Estimates, from a fitted model

For each compound: ML-estimated polycrystalline shear modulus [gigapascals]; ML-estimated Young's modulus [GPa]
PbBMo: 66 170
Ti2SiGe: 84 210
Cl7LuS: 6.1 16
CoAgF4: 19.6 52
Na0.9Cs0.1Cd4P3 (R-3m): 21.8 56
Mn2SiB2: 119 290
K2In2ZnTe5: 11.3 29
Nb6AlSiC4: 130 320